Estimated by a model fitted to DFT

According to estimated HSE06, the N_O substitutional defect with one Al atom in place of a host Cu atom as its nearest neighbour in cuprite (Cu2O) has a binding energy (positive if they attract) (Al_Cu(+2) + N_O(-1) → Al_Cu–N_O(+1)) of 1.68 eV.

At the estimated HSE06 level, an O vacancy beside a P_O substitution in monoclinic HfO2 shows a binding energy of the +7 complex of -1.29 eV.

According to ML-estimated HSE06, the Fe_i defect with the Cl interstitial as its nearest neighbour in silicon has a binding energy (positive if they attract) (between neutral defects) of 0.7 eV.

According to ML-predicted HSE06, the Ag_Ga-P_In pair in crystalline InGaZnO4, with Ga and Zn ordered in rows has a binding energy (positive if they attract) (Fermi level at the valence band's top) of 0.14 eV.

According to surrogate HSE06, an extra, interstitial K atom beside a F_i interstitial in α-quartz SiO2 has a defect-pair binding energy for F_i(-1) + K_i(+1) → F_i–K_i(0) of 1.52 eV.

According to ML-HSE06, Zr occupying one Ga site immediately neighbouring one Sc atom in place of a host Ga atom in beta-Ga2O3 (C2/m) has a complex binding energy with E_F at mid-gap of 0.08 eV.

According to estimated HSE06, the Na_i defect next to the C_Si substitutional defect in SiGe, ordered as zinc blende (the real alloy is random) has a pair binding energy (C_Si(0) + Na_i(+1) → C_Si–Na_i(+1)) of -0.07 eV.

According to ML-estimated HSE06, Hf on Al's site next to interstitial Fe in alpha-Al2O3 has a defect-pair binding energy for Hf_Al(+1) + Fe_i(+3) → Hf_Al–Fe_i(+4) of -1.27 eV.